Estimated by a model fitted to DFT

At the ML-r2SCAN+rVV10 level, Ti$_2$AlC (0001) on Nb$_3$Te$_4$ (10$\bar{1}$0) shows an interface separation energy of 2.43 J/m2. At the ML-r2SCAN+rVV10 level, rock-salt NbN (100) on RbN$_3$ (001) (remark: this method failed a lab check: work of separation) shows an interface separation energy of 0.71 J/m2. According to ML-r2SCAN+rVV10, Cu (110) on Th (111) has an interface separation energy of 3.08 J/m2. According to ML-r2SCAN+rVV10, Al (111) on a ScPO$_4$ (100) (zircon type) substrate (remark: this method failed a lab check: a work of adhesion's change between two substrates) has a work of interfacial separation per unit area of 0.49 J/m2. According to ML-r2SCAN+rVV10, VB$_2$ (10$\bar{1}$1) on CoPt (101) has an interface separation energy of 3.59 J/m2. At the ML-r2SCAN+rVV10 level, CuS (0001) on cubic GaN (111)A (remark: this method failed a lab check: work of separation) shows an interface separation energy of 1.96 J/m2. At the ML-r2SCAN+rVV10 level, rock-salt NbN (100) on LaTe (100) shows an interface separation energy of 1.29 J/m2. At the ML-r2SCAN+rVV10 level, Hf$_3$AlN (001) on Pd$_5$B$_2$ (100) shows an interface separation energy of 3.88 J/m2. At the ML-r2SCAN+rVV10 level, SrMg (100) on IrGe (001) shows an interface separation energy of 2.85 J/m2. At the ML-r2SCAN+rVV10 level, Pbcn W2C(010) on R-3 SbI3(01-12) (remark: this method failed a lab check: work of separation) shows an interface separation energy of 2.42 J/m2. At the ML-r2SCAN+rVV10 level, TaN (10$\bar{1}$0) [P$\bar{6}$m2] on MgPd (100) shows an interface separation energy of 2.32 J/m2. At the ML-r2SCAN+rVV10 level, HoHg (110) on Ba$_3$SiO$_5$ (112) (remark: this method failed a lab check: work of separation) shows an interface separation energy of 1.28 J/m2. According to ML-r2SCAN+rVV10, CoGa (110) on Sr$_2$PdO$_3$ (001) (remark: this method failed a lab check: work of separation) has an interface separation energy of 0.9 J/m2. At the ML-r2SCAN+rVV10 level, Au (111) on a BaF$_2$ (110) (fluorite type) substrate (remark: this method failed a lab check: a work of adhesion's change between two substrates) shows a work of interfacial separation per unit area of 0.39 J/m2. At the ML-r2SCAN+rVV10 level, BaSiF$_6$ (11$\bar{2}$0) on ZnAl$_2$S$_4$ (111) shows an interface separation energy of 0.62 J/m2. According to ML-r2SCAN+rVV10, VIr$_3$ (100) on HgF$_2$ (110) (remark: this method failed a lab check: work of separation) has an interface separation energy of 3.43 J/m2.